Estimates for ideal, clean interfaces

estimated r2SCAN+rVV10 run on hexagonal Zr(0001)/rhombohedral Bi2Se3(0001) (remark: this method failed a lab check: work of separation) finished: W_sep = 2.54 J m-2
estimated r2SCAN+rVV10 run on cubic ZrO2(111)/rhombohedral Y6WO12(01-12) finished: W_sep = 1.5 J m-2
estimated r2SCAN+rVV10 run on P4/mmm TiAl(001) on P-4m2 AlInAs2(100) [zincblende (110)] (remark: this method failed a lab check: work of separation) finished: W_sep = 2.99 J m-2
estimated r2SCAN+rVV10 run on P42/mnm ZnF2(100) on Pbcn AlTaO4(010) finished: W_sep = 1.2 J m-2
estimated r2SCAN+rVV10 run on hexagonal Ti(0001)/hexagonal Li3P(0001) (remark: this method failed a lab check: work of separation) finished: W_sep = 1.57 J m-2
estimated r2SCAN+rVV10 run on C2/m As2Te3(001) on P4/mmm Ca3BN3(110) finished: W_sep = 0.68 J m-2
estimated r2SCAN+rVV10 run on fcc Cu(110)/B2 NdHg(110) finished: W_sep = 2.42 J m-2
estimated r2SCAN+rVV10 run on Al(001)/La-ended La2SiO5(010) (remark: this method failed a lab check: a work of adhesion's change between two substrates) finished: W_sep = 1.08 J m-2
estimated r2SCAN+rVV10 run on I4mm Pb2ZrTiO6(110) [perovskite (100)] on Fd-3m ZnFe2O4(100) finished: W_sep = 2.13 J m-2
estimated r2SCAN+rVV10 run on tetragonal Pt3Ge(101)/orthorhombic AlGaN2(100) [wurtzite (11-20)] (remark: this method failed a lab check: work of separation) finished: W_sep = 2.44 J m-2
estimated r2SCAN+rVV10 run on Fm-3m TiN(100) on Fm-3m LuS(100) finished: W_sep = 1.02 J m-2
estimated r2SCAN+rVV10 run on cubic RuAl(110)/tetragonal InGaAs2(100) [zincblende (110)] (remark: this method failed a lab check: work of separation) finished: W_sep = 2.33 J m-2
estimated r2SCAN+rVV10 run on hexagonal C(0001)/tetragonal PdHg(110) finished: W_sep = 0.4 J m-2
estimated r2SCAN+rVV10 run on Fm-3m ScS(100) on F-43m HoNiSb(110) (remark: this method failed a lab check: work of separation) finished: W_sep = 1.25 J m-2
estimated r2SCAN+rVV10 run on full-Heusler Co2FeAl(110)/cubic ZrO2(110) (remark: this method failed a lab check: work of separation) finished: W_sep = 1.51 J m-2
estimated r2SCAN+rVV10 run on tetragonal Cu2CdSiTe4(110)/cubic CuI(110) finished: W_sep = 0.52 J m-2
estimated r2SCAN+rVV10 run on P-3m1 SiTe2(10-10) on Fd-3m LiGa(111) finished: W_sep = 1.39 J m-2
estimated r2SCAN+rVV10 run on rhombohedral CdCl2(0001)/hexagonal InGaO3(0001) finished: W_sep = 0.23 J m-2
estimated r2SCAN+rVV10 run on pyrite-type PdAs2(111)/tetragonal TaO2(100) finished: W_sep = 1.12 J m-2
estimated r2SCAN+rVV10 run on Pnma Ru4Si3(001) on Cmc21 Zn2PN3(100) (remark: this method failed a lab check: work of separation) finished: W_sep = 1.79 J m-2
estimated r2SCAN+rVV10 run on P4/mmm Sr2Nb5O9(001) on Fd-3m C(100) (remark: this method failed a lab check: work of separation) finished: W_sep = 3.28 J m-2
estimated r2SCAN+rVV10 run on Pnma HfSi(001) on Fm-3m HgF2(111) (remark: this method failed a lab check: work of separation) finished: W_sep = 3.87 J m-2
estimated r2SCAN+rVV10 run on orthorhombic YGe3(010)/CaF2-type NiSi2(111) finished: W_sep = 2.4 J m-2
estimated r2SCAN+rVV10 run on Fm-3m PaN(100) on R-3 SbI3(01-12) (remark: this method failed a lab check: work of separation) finished: W_sep = 1.73 J m-2